crystal  symmetry  case  functional  result
NbNdNaFrO5  #129  at T = 300 K  ML-r²SCAN  median lifetime (heat carriers) 12.0 ps
VAlBe2O6  #225  -  ML-r²SCAN  r2SCAN gap without the coupling 1.73 eV
C14H14IN3O3S  #2  -  ML-r²SCAN+rVV10 shifted to the HSE06 gap  direct absorption at 589 nm 0.0 per μm
AgTl2VF6  P21  -  ML-r²SCAN+U shifted to the HSE06 gap  Abbe number 39.5